Estimates for ideal, clean interfaces

Task: estimate the ML-r2SCAN+rVV10 result for FeCo(110) with a CrSb(101̄0) overlayer.
Answer: W_sep 3.34 J/m2

Task: estimate the ML-r2SCAN+rVV10 result for Cmcm LaRh(111) on P4/mmm TiAlN2(001) [rock salt (100)].
Answer: W_sep 2.04 J/m2

Task: estimate the ML-r2SCAN+rVV10 result for HfSi(110) with a Cr₃Si(110) overlayer.
Answer: W_sep 4.25 J/m2

Task: estimate the ML-r2SCAN+rVV10 result for Tb₂O₂Te(102) with a BaMoO₄(112) overlayer.
Answer: W_sep 0.93 J/m2

Task: estimate the ML-r2SCAN+rVV10 result for HfGeTe₄(010) with a TiGa₃(112) overlayer (remark: this method failed a lab check: work of separation).
Answer: W_sep 0.57 J/m2

Task: estimate the ML-r2SCAN+rVV10 result for SiTe₂(011̄1) with a Cu(111) overlayer.
Answer: W_sep 1.61 J/m2

Task: estimate the ML-r2SCAN+rVV10 result for P42/mnm Ti2N(110) on P-3m1 Ta2C(0001).
Answer: W_sep 4.08 J/m2

Task: estimate the ML-r2SCAN+rVV10 result for Mo₃Ge(110) with a TiAl₃(101) overlayer.
Answer: W_sep 4.66 J/m2